Neural-network predictions for possibly hypothetical materials

## CaSr2F6 (I4/mmm), F vacancy
ML-hybrid DFT (HSE06) results
remark: further charges may be stable
charge-state transition level (0/1-) referenced to the VBM: 8.55 eV

## tetragonal Ce₄PuS₁₀ (I4/m, tetragonal), nitrogen substituting for sulfur (N_S)
ML-hybrid DFT (HSE06) results
remark: further charges may be stable
charge-state transition level (0/1-) referenced to the VBM: 0.46 eV

## CaV2O6 (C2/m), Si on V's site
ML-r²SCAN with HSE06 band edges results
remark: further charges may be stable
charge-state transition level (0/1-) referenced to the VBM: 2.16 eV

## trigonal LaAuTe₂ (P3m1, trigonal), gold on the lanthanum site (Au_La)
ML-r²SCAN+rVV10 with HSE06 band edges results
remark: further charges may be stable
charge-state transition level (0/1-) referenced to the VBM: 0.05 eV

## triclinic ordered Ti₀.₂₅Zr₀.₇₅O₂ (P1, triclinic), titanium vacancy (V_Ti)
ML-r²SCAN with HSE06 band edges results
remark: further charges may be stable
charge-state transition level (0/1-) referenced to the VBM: 1.72 eV

## monoclinic InPO₄ (P2/c, monoclinic), phosphorus vacancy (V_P)
ML-r²SCAN with HSE06 band edges results
remark: further charges may be stable
charge-state transition level (0/1-) referenced to the VBM: 2.50 eV

## tetragonal Cu₂ZnSiS₄ (I-42m, tetragonal), aluminum substituting for silicon (Al_Si)
ML-r²SCAN with HSE06 band edges results
remark: further charges may be stable
charge-state transition level (0/1-) referenced to the VBM: 0.17 eV

## Ba2(BO3)Br (P321), interstitial O
ML-r²SCAN with HSE06 band edges results
remark: further charges may be stable
charge-state transition level (0/1-) referenced to the VBM: 2.36 eV

## Ca3Al2Si3O12 (Ia-3d), Mn on Al's site
ML-hybrid DFT (HSE06) results
remark: further charges may be stable
charge-state transition level (0/1-) referenced to the VBM: 3.63 eV

## tetragonal MgF₂ (P4₂/mnm, tetragonal), interstitial copper atom (Cuᵢ)
ML-hybrid DFT (HSE06) results
remark: further charges may be stable
charge-state transition level (0/1-) referenced to the VBM: 8.36 eV

## triclinic Mg₈Hg₃SnS₁₂ (P1, triclinic), antimony substituting for tin (Sb_Sn)
ML-r²SCAN+rVV10 with HSE06 band edges results
remark: further charges may be stable
charge-state transition level (0/1-) referenced to the VBM: 1.45 eV

## orthorhombic Cs₂MgSiSe₂S₂ (Fmm2, orthorhombic), silicon vacancy (V_Si)
ML-hybrid DFT (HSE06) results
remark: further charges may be stable
charge-state transition level (0/1-) referenced to the VBM: 2.22 eV

## monoclinic C₁₃H₂₃ClO (P2₁, monoclinic), native chlorine interstitial (Clᵢ)
ML-DD-RSH-CAM results
remark: further charges may be stable
charge-state transition level (0/1-) referenced to the VBM: 4.81 eV

## triclinic ZnIn₂Se₂S₂ (P1, triclinic), nitrogen substituting for sulfur (N_S)
ML-r²SCAN+rVV10 with HSE06 band edges results
remark: further charges may be stable
charge-state transition level (0/1-) referenced to the VBM: 1.15 eV

## triclinic SrY₂Si₃O₁₀ (P-1, triclinic), lithium substituting for strontium (Li_Sr)
ML-DD-RSH-CAM results
remark: further charges may be stable
charge-state transition level (0/1-) referenced to the VBM: 2.63 eV

## orthorhombic LaAlO₃ (Pnma, orthorhombic), iron substituting for aluminum (Fe_Al)
ML-hybrid DFT (HSE06) results
remark: further charges may be stable
charge-state transition level (0/1-) referenced to the VBM: 3.53 eV

## rhombohedral Ba₇Zr(BO₃)₆ (R-3, rhombohedral), beryllium substituting for boron (Be_B)
ML-r²SCAN with HSE06 band edges results
remark: further charges may be stable
charge-state transition level (0/1-) referenced to the VBM: 1.35 eV

## cubic MgAl₂O₄ (Fd-3m, cubic), carbon substituting for oxygen (C_O)
ML-r²SCAN with HSE06 band edges results
remark: further charges may be stable
charge-state transition level (0/1-) referenced to the VBM: 3.98 eV

## ZnGeP2 (I-42d), Li on Zn's site
ML-DD-RSH-CAM results
remark: further charges may be stable
charge-state transition level (0/1-) referenced to the VBM: 0.01 eV

## monoclinic Al₁₂O₁₇ (Cm, monoclinic), interstitial hydrogen atom (Hᵢ)
ML-hybrid DFT (HSE06) results
remark: further charges may be stable
charge-state transition level (0/1-) referenced to the VBM: 2.78 eV

## tetragonal SrBe₂AsP (I4mm, tetragonal), phosphorus on the beryllium site (P_Be)
ML-r²SCAN with HSE06 band edges results
remark: further charges may be stable
charge-state transition level (0/1-) referenced to the VBM: 0.97 eV

## rhombohedral Ca₂ZnMoO₆ (R3, rhombohedral), nickel substituting for zinc (Ni_Zn)
ML-r²SCAN with HSE06 band edges results
remark: further charges may be stable
charge-state transition level (0/1-) referenced to the VBM: 3.62 eV

## benitoite-type BaSnSi₃O₉, iron substituting for barium (Fe_Ba)
ML-r²SCAN with HSE06 band edges results
remark: further charges may be stable
charge-state transition level (0/1-) referenced to the VBM: 4.65 eV

## monoclinic Cu₂CdSiTeSe₃ (Cm, monoclinic), lithium substituting for cadmium (Li_Cd)
ML-DD-RSH-CAM results
remark: further charges may be stable
charge-state transition level (0/1-) referenced to the VBM: 0.06 eV

## orthorhombic RbCuAl₂Te₄ (I222, orthorhombic), rubidium vacancy (V_Rb)
ML-r²SCAN+rVV10 with HSE06 band edges results
remark: further charges may be stable
charge-state transition level (0/1-) referenced to the VBM: 0.13 eV

## monoclinic Ba₃P₂Se₈ (P2₁/c, monoclinic), indium substituting for selenium (In_Se)
ML-r²SCAN+rVV10 with HSE06 band edges results
remark: further charges may be stable
charge-state transition level (0/1-) referenced to the VBM: 1.47 eV

## orthorhombic RbCu₂PS₄ (Ama2, orthorhombic), phosphorus on the copper site (P_Cu)
ML-r²SCAN with HSE06 band edges results
remark: further charges may be stable
charge-state transition level (0/1-) referenced to the VBM: 1.90 eV

## monoclinic LaBi₃Se₆ (P2₁/m, monoclinic), vanadium substituting for lanthanum
ML-hybrid DFT (HSE06) results
remark: further charges may be stable
charge-state transition level (0/1-) referenced to the VBM: 0.49 eV

## monoclinic SrYF₅ (C2/c, monoclinic), nickel substituting for yttrium (Ni_Y)
ML-r²SCAN with HSE06 band edges results
remark: further charges may be stable
charge-state transition level (0/1-) referenced to the VBM: 3.23 eV

## cubic CdTe (F-43m, cubic), lithium substituting for cadmium (Li_Cd)
ML-r²SCAN+rVV10 with HSE06 band edges results
remark: further charges may be stable
charge-state transition level (0/1-) referenced to the VBM: 0.06 eV

## Sr2CuGaO3S (P4/nmm), Li on Sr's site
ML-r²SCAN with HSE06 band edges results
remark: further charges may be stable
charge-state transition level (0/1-) referenced to the VBM: 0.10 eV

## monoclinic Lu₂Ti₄O₁₁ (C2/c, monoclinic), titanium on the lutetium site (Ti_Lu)
ML-hybrid DFT (HSE06) results
remark: further charges may be stable
charge-state transition level (0/1-) referenced to the VBM: 4.24 eV